Surrogate-model predictions

1. interface between V(110) and OsO$_2$(101): ML-predicted r2SCAN+rVV10 (remark: this method has passed no lab check, and failed one on pairs that react) work of separation W$_{sep}$ 5.8 J m⁻²
2. interface between La(111) and La-ended La$_2$SiO$_5$(010): ML-predicted r2SCAN+rVV10 (remark: this method failed a lab check: a work of adhesion's change between two substrates) work of separation W$_{sep}$ 1.27 J m⁻²
3. Cmcm TaB(010) covered by P-3m1 PtSe$_2$(0001): ML-predicted r2SCAN+rVV10 work of separation W$_{sep}$ 2.47 J m⁻²
4. P21/m TaS3(10-1) on P21/c PrCuS2(001): ML-predicted r2SCAN+rVV10 (remark: this method failed a lab check: work of separation) work of separation W$_{sep}$ 0.35 J m⁻²
5. P4/nmm ThOS(001) covered by I4/mmm SrGa$_4$(112): ML-predicted r2SCAN+rVV10 (remark: this method failed a lab check: work of separation) work of separation W$_{sep}$ 0.68 J m⁻²
6. interface between Ru(0001) and LiF(110): ML-predicted r2SCAN+rVV10 (remark: this method failed a lab check: a work of adhesion's change between two substrates) work of separation W$_{sep}$ 0.68 J m⁻²
7. Fm-3m LaBi(100) covered by I4$_1$/amd WB(001): ML-predicted r2SCAN+rVV10 work of separation W$_{sep}$ 1.73 J m⁻²
8. Fd-3m Si(100) covered by P-3m1 Ta$_2$C(01-11): ML-predicted r2SCAN+rVV10 (remark: this method failed a lab check: work of separation) work of separation W$_{sep}$ 2.93 J m⁻²
9. Fm-3m Pt(111) on R-3m KPrS2(10-14): ML-predicted r2SCAN+rVV10 (remark: this method failed a lab check: work of separation) work of separation W$_{sep}$ 1.35 J m⁻²
10. P63/mmc AuSn(10-10) on P-3m1 HfTe2(0001): ML-predicted r2SCAN+rVV10 work of separation W$_{sep}$ 0.44 J m⁻²
11. Pm-3m NbRh3(111) on P-3m1 ZrSe2(0001): ML-predicted r2SCAN+rVV10 (remark: this method failed a lab check: work of separation) work of separation W$_{sep}$ 1.69 J m⁻²
12. I4/mmm MoSi2(110) on Pm-3m TmMg(100): ML-predicted r2SCAN+rVV10 work of separation W$_{sep}$ 3.22 J m⁻²
13. F-43m CdSe(110) on R3m GeTe(11-20): ML-predicted r2SCAN+rVV10 work of separation W$_{sep}$ 0.7 J m⁻²
14. Cmcm DyCl$_3$(010) covered by P-6m2 TaN(10-11): ML-predicted r2SCAN+rVV10 (remark: this method failed a lab check: work of separation) work of separation W$_{sep}$ 1.25 J m⁻²
15. P-3m1 Ta2C(0001) on Pnma Ni3B(010): ML-predicted r2SCAN+rVV10 work of separation W$_{sep}$ 5.89 J m⁻²
16. P6$_3$/mmc Er(0001) covered by P4/mmm CoPt(101): ML-predicted r2SCAN+rVV10 work of separation W$_{sep}$ 4.24 J m⁻²
17. interface between Ga(010) and LaInO$_3$(010): ML-predicted r2SCAN+rVV10 (remark: this method failed a lab check: a work of adhesion's change between two substrates) work of separation W$_{sep}$ 2.53 J m⁻²
18. I4/mmm TiGa$_3$(001) covered by Cmcm Pd$_3$Te$_2$(021): ML-predicted r2SCAN+rVV10 work of separation W$_{sep}$ 2.56 J m⁻²
19. Fm-3m TaC(100) on P3121 BeF2(01-11): ML-predicted r2SCAN+rVV10 (remark: this method failed a lab check: work of separation) work of separation W$_{sep}$ 1.3 J m⁻²
20. interface between Hf(0001) and SrMoO$_3$(110): ML-predicted r2SCAN+rVV10 (remark: this method has passed no lab check, and failed one on pairs that react) work of separation W$_{sep}$ 3.41 J m⁻²
21. Pm-3m AuZn(110) on Fmmm Rb2P3(001): ML-predicted r2SCAN+rVV10 (remark: this method failed a lab check: work of separation) work of separation W$_{sep}$ 0.54 J m⁻²
22. P-3m1 CaMg$_2$As$_2$(10-11) covered by Pmn2$_1$ Ag$_3$AsS$_4$(010): ML-predicted r2SCAN+rVV10 work of separation W$_{sep}$ 0.62 J m⁻²
23. P6$_3$mc CdSe(11-20) covered by Pnma ThS$_2$(001): ML-predicted r2SCAN+rVV10 work of separation W$_{sep}$ 0.53 J m⁻²
24. Fm-3m Ir(111) on Pbam Y4C5(100): ML-predicted r2SCAN+rVV10 work of separation W$_{sep}$ 2.91 J m⁻²
25. Fd-3m Bi2Ir2O7(111) on C2/m TaSb2(10-1): ML-predicted r2SCAN+rVV10 work of separation W$_{sep}$ 1.44 J m⁻²
26. I-42m Cu$_2$ZnGeSe$_4$(101) covered by I-42d AgInS$_2$(110): ML-predicted r2SCAN+rVV10 work of separation W$_{sep}$ 0.69 J m⁻²
27. Pm-3m ScAl$_3$(110) covered by P6$_3$/mcm Zr$_5$Ge$_3$(10-10): ML-predicted r2SCAN+rVV10 work of separation W$_{sep}$ 3.1 J m⁻²
28. Al(111) on W5Si3(101) (W5Si3 structure): ML-predicted r2SCAN+rVV10 (remark: this method has passed no lab check, and failed one on pairs that react) work of separation W$_{sep}$ 3.3 J m⁻²
29. Fm-3m HfC(100) on R-3 SbI3(10-11): ML-predicted r2SCAN+rVV10 (remark: this method failed a lab check: work of separation) work of separation W$_{sep}$ 0.57 J m⁻²
30. F-43m GaAs(100) on Fd-3m C(100): ML-predicted r2SCAN+rVV10 work of separation W$_{sep}$ 3.6 J m⁻²
31. Fm-3m Ag(100) on P4/mmm CoPt(101): ML-predicted r2SCAN+rVV10 work of separation W$_{sep}$ 2.7 J m⁻²
32. interface between Ir(111) and WO$_2$(111): ML-predicted r2SCAN+rVV10 (remark: this method has passed no lab check, and failed one on pairs that react) work of separation W$_{sep}$ 2.59 J m⁻²